Estimates from a network trained on simulations (not first-principles results):

| crystal | space group | method | remark | result |
|---|---|---|---|---|
| Zr3Zn2Al3 | Cmcm | ML-r2SCAN meta-GGA | - | formation energy from the elements -0.48 eV/atom |
| amorphous La53Hf47 oxynitride with 28% N | - | ML-r2SCAN with HSE06's shift | a learned potential made the glass; this method failed a lab check | predicted Tauc bandgap Eg 3.50 eV |
| delafossite CuCrO₂(11̄02) on a cubic FeSi(110) substrate | - | ML-r2SCAN+rVV10 | this method failed a lab check | ideal work of separation (W_sep) 1.88 J/m^2 |
| Mg-terminated MgB₂(0001)/Co(0001) interface | - | ML-r2SCAN+rVV10 | this method failed a lab check | separation work 3.25 J/m^2 |
| Cu₂O(111)/Ni(001) interface | - | ML-r2SCAN+rVV10 with HSE06 band edges | - | Schottky barrier Φn 1.00 eV |
| LaTl3HgSe2S2 | P-1 | ML-HSEsol | - | high-frequency relative permittivity 8.0 |
| AgCd3Ti3NbO12 | R3 | ML-r2SCANh | - | high-frequency relative permittivity 5.56 |
| AgBiGe₂S₆ | #2 | ML-r2SCAN+rVV10 | - | bulk modulus B0 33.5 GPa |
| Al₀.₆₃Na₀.₃₇O₁.₁₃ glass | - | ML-r2SCAN+rVV10 | a learned potential made the glass | density 2.66 g/cm3 |
| tetragonal TiAl₃(112)/hexagonal InN(0001)A contact | - | ML-r2SCAN+rVV10 with HSE06 band edges | this method failed a lab check | Schottky barrier Φn -0.58 eV |
| stack of two NbNiTe₅ monolayers | - | ML-r2SCAN+rVV10 | this method failed a lab check | work of adhesion (Wad) 0.351 J/m^2 |
| Sr₂LaYTe₆Au₂ | #81 | ML-r2SCAN+rVV10 | - | formation energy from the elements -1.40 eV/atom |
| Sr₃Ru on an a-HfO₂ substrate, interfacial oxygen 7 nm⁻² | - | ML-r2SCAN meta-GGA | a learned potential made the glass | W_sep (unrelaxed) 2.83 J/m^2 |
| LaSc₃Rh₄O₁₂ | #63 | ML-r2SCAN meta-GGA | - | shear elastic modulus 83 GPa |
| TcZr on an a-HfSiO₄ substrate | - | ML-r2SCAN meta-GGA | a learned potential made the glass | W_sep (unrelaxed) 2.35 J/m^2 |
| TaCo2Ga on AlSb(110) | - | ML-r2SCAN with HSE06 band edges | this method failed a lab check | Schottky barrier Φn 0.82 eV |